Estimates, from a fitted model

compound | ML-estimated E_g [electron volts]
Bi0.07Sb1.93Se2.73S0.27 is 1.1
Na0.1Li1.9S is 4.3
Bi0.04Te0.06Pb0.882Cd0.098Se0.98 is 0.40
Ho2Si0.1Ge0.9O5 is 5.6
trigonal SnS0.2Se1.8 (No. 164) is 1.2
Al0.68Ga0.32As is 2.2
Au2Cl12CuRb4 is 1.6
Zn1.1Sn0.8Si0.2S4.1Au1.85 is 1.8
Lu0.89Pr0.11VO4 is 3.7
LiCu0.75Co0.25O is 2.2
As4Ge3Zn3 is 0.9
Ba2Hf0.8Sn0.2Te2S2 is 1.0
BI4 is 2.7
Tl0.85K0.15InTe2 is 0.9
Zn0.22Cd0.78O is 2.5
Pd0.02Pt0.98S2 is 0.8
Be2ClO4 is 6.9
Y1.95Tb0.05O3 is 5.7
Al0.24Cd0.9Sb0.1Te0.76 is 1.4
Bi0.93Sb1.07S3 is 1.3
Dy4O4Te3 is 1.3
Ba2ClN is 2.0
NaK2Sb0.8Sn0.2 is 0.9
GeSb2Zn is 0.54
BeAl1.91Cr0.09O4 is 6.0
K2CeP2O6S2 is 2.8
Mg3In2S6 is 3.3
MnCuO4 is 0.75
LuCuW2S8 is 1.4
GeSeTe is 1.1
orthorhombic Ir2S7Sr3 (No. 68) is 1.1
Cs2CuGd2Se7Zn2 is 2.3